Estimated by a model fitted to DFT

crystal	theory	remark	work of separation [J/m²]
Fe(110) (Im$\bar{3}$m)/BeTe(110) (F$\bar{4}$3m) stack	ML-predicted r2SCAN+rVV10	this method failed a lab check: work of separation	1.64